Formula  Symmetry  Theory  Remark  Result
amorphous gallium aluminum zinc silicon oxide (Ga0.4Al0.27Zn0.22Si0.11O1.445)  -  ML-r²SCAN+rVV10  a learned potential made the glass  Young's modulus 107 GPa
rhombohedral Sr2SeS (01-12)  R3m  ML-r²SCAN+rVV10  -  surface energy 0.7 J/m²
junction between KTaO3 and KSbO3 (substrate: NdGaO3(001))  -  an ML model of a dielectric-dependent hybrid with spin–orbit coupling  this method failed a lab check  hole barrier from the first layer into the second 0.2 eV
hexagonal niobium selenide Nb3Se4  P63/m  ML-r²SCAN  without LO-TO splitting  highest zone-center phonon frequency 288 cm⁻¹